# Estimates from a network trained on simulations (not first-principles results)

According to ML-r2SCAN+rVV10, Ge0.51Sb0.07Te0.42 glass (remark: a learned potential made the glass) has a density ρ of 5.53 g/cc. At the ML-r2SCAN with HSE06 band edges level, InAs(001) with a ScPd3 overlayer (remark: this method failed a lab check) shows a Φ_Bn of -0.44 eV. At the ML-HSE level, the SiO2(1 0 4) surface (space group No. 92) (from the bulk band edges) shows an ionization energy of 10.24 eV. According to ML-r²SCAN, a dilute Sr impurity in Sn (space group No. 217) has a solution energy E_sol (elemental solute reference) of -0.51 eV. According to ML-r²SCAN, Li3Y2LuF12 (space group No. 194) has an ε(0) of 8.1. At the ML-r²SCAN level, Au2Sn (space group No. 227) shows an electron-phonon resistivity at 300 K of 36.1 μΩ-cm. At the ML-HSE level, Ga0.06Ge0.15Te0.79 glass (remark: a learned potential made the glass) shows an estimated E_g excluding tail states of 1.24 eV. According to ML-HSE06 + SOC, Al0.9375Ga0.0625As0.5625P0.4375/AlAs0.5P0.5 on GaAs(110) (remark: this method failed a lab check) has a conduction band discontinuity ΔE_c (positive if higher in AlAs0.5P0.5) of -0.06 eV. At the ML-r2SCAN+rVV10 level, TaB(010) (Cmcm) on a Ti3AlC(100) (Pm-3m) substrate, fit 2 (remark: this method failed a lab check) shows a W_sep of 5.16 J/m2. According to ML-r2SCAN+rVV10, Al2SiO5(001) covered by Hf(0001) (remark: this method failed a lab check) has a W_sep of 1.86 J/m2. At the ML-r2SCAN with HSE06 band edges level, indium on the zinc site in AgZn2InS4 (space group No. 121) (remark: further charges may be stable) shows a trap level E_t − E_v (+/0) of 2.16 eV. According to ML-HSE, Ni3Cu2Ga (space group No. 12) has an estimated energy gap of 0.00 eV.